Surrogate-model predictions

{"formula": "m-HfO2", "case": "I_O–Zr_Hf complex", "xc": "ML-estimated hybrid DFT (HSE06)", "remark": "shallow levels aren't counted", "(0/+) donor level above the valence band [eV]": 4.95}